Estimated by a model fitted to DFT

{"formula": "wurtzite aluminium nitride", "case": "Sn_Al-As_N pair", "xc": "estimated HSE06 hybrid DFT", "pairing energy (As_N[1+] + Sn_Al[1+] → (As_N-Sn_Al)[2+], positive if bound) [eV]": -0.42}
{"formula": "diamond-cubic germanium", "sg": "Fd-3m, #227", "case": "Cu_i-Br_Ge pair", "xc": "ML-predicted HSE06 hybrid DFT", "remark": "shallow levels aren't counted", "E(2+/1+) - E_VBM [eV]": 0.37}
{"formula": "alpha-quartz GeO2", "sg": "P3121", "case": "Ga on O's site next to Mo on Ge's site", "xc": "ML-HSE06 hybrid DFT", "pairing energy (neutral pair from neutral constituents, positive if bound) [eV]": 1.98}
{"formula": "HfZrO4", "sg": "Pc", "case": "P on Hf's site next to Ta on Hf's site, an ordered alloy", "xc": "ML-estimated HSE06 hybrid DFT", "remark": "shallow levels aren't counted", "E(2-/3-) - E_VBM [eV]": 4.99}
{"formula": "zinc-blende cadmium(II) telluride", "case": "C_i-Sc_Cd pair", "xc": "ML-HSE06 hybrid DFT", "remark": "shallow levels aren't counted", "E(3+/1+) - E_VBM [eV]": 0.1}
{"formula": "Si2N2O", "sg": "Cmc21", "case": "Cr migration by the interstitial mechanism, orthorhombic, charge 0", "xc": "ML-predicted r2SCAN meta-GGA", "migration barrier [eV]": 0.49}
{"formula": "4H-carborundum", "case": "Ti_Si-Ge_C pair", "xc": "estimated HSE06 hybrid DFT", "pairing energy (Ge_C[0] + Ti_Si[0] → (Ge_C-Ti_Si)[0], positive if bound) [eV]": 0.27}
{"formula": "α-quartz silicon(IV) oxide", "sg": "P3221, #154", "case": "interstitial Sr diffusion, q=+2", "xc": "estimated r2SCAN meta-GGA", "migration barrier [eV]": 0.4}
{"formula": "diamond cubic elemental silicon", "case": "Li_i-S_Si pair", "xc": "ML-HSE06 hybrid DFT", "remark": "shallow levels aren't counted", "E(2+/1+) - E_VBM [eV]": 0.06}
{"formula": "HfSiO4", "sg": "I41/amd", "case": "Zn on Hf's site next to interstitial N", "xc": "ML-HSE06 hybrid DFT", "pairing energy (EF at the CBM, positive if bound) [eV]": -1.4}
{"formula": "monoclinic hafnium(IV) oxide", "sg": "P21/c, #14", "case": "Cu_i-Na_Hf pair", "xc": "surrogate HSE06 hybrid DFT", "remark": "shallow levels aren't counted", "E(1+/0) - E_VBM [eV]": 0.76}
{"formula": "monoclinic zirconium(IV) oxide", "case": "Fe_Zr-F_O pair", "xc": "ML-HSE06 hybrid DFT", "pairing energy (Fermi level at the host's own trapped hole's level, positive if bound) [eV]": -0.14}
{"formula": "α-Al2O3", "sg": "R-3c", "case": "Fe on Al's site next to interstitial O", "xc": "surrogate HSE06 hybrid DFT", "remark": "shallow levels aren't counted", "E(0/1-) - E_VBM [eV]": 3.89}
{"formula": "B4 zinc monoxide", "case": "O_i-Ga_Zn pair", "xc": "surrogate HSE06 hybrid DFT", "pairing energy (Ga_Zn[1+] + O_i[0] → (Ga_Zn-O_i)[1+], positive if bound) [eV]": -0.05}
{"formula": "wurtzite GaN", "sg": "P63mc", "case": "P on N's site next to Sn on Ga's site", "xc": "ML-estimated HSE06 hybrid DFT", "pairing energy (neutral pair from neutral constituents, positive if bound) [eV]": -0.06}
{"formula": "wurtzite beryllium monoxide", "sg": "P63mc, #186", "case": "N_i-Na_Be pair", "xc": "ML-HSE06 hybrid DFT", "remark": "shallow levels aren't counted", "E(2+/1+) - E_VBM [eV]": 0.85}